Crystal, Functional, Remark, E_form [eV atom⁻¹]
glassy niobium aluminum silicon oxide (Nb0.53Al0.23Si0.24O2.15), ML-r²SCAN+rVV10, a learned potential made the glass, -2.93
glassy La9H (ρ = 2.246 g/cm³), ML-r²SCAN+rVV10, a learned potential made the glass, 0.00
amorphous Si38Ta33Zr29 oxide, ML-r²SCAN+rVV10, a learned potential made the glass, -3.15
amorphous Sn62Si19Ga19 oxide, ML-r²SCAN+rVV10, a learned potential made the glass, -1.98
"melt-quenched amorphous Fe-Co-Ta (27 at.% Co and 6 at.% Ta, balance Fe)", ML-r²SCAN, a learned potential made the glass, 0.09
amorphous Si44Co25Al17Ta14 oxide, ML-r²SCAN+rVV10, a learned potential made the glass, -2.79
amorphous Sb35Ge26Te39, ML-r²SCAN+rVV10, a learned potential made the glass, 0.08
amorphous Al55Ti23Nb19Si3 oxide, ML-r²SCAN+rVV10, a learned potential made the glass, -3.14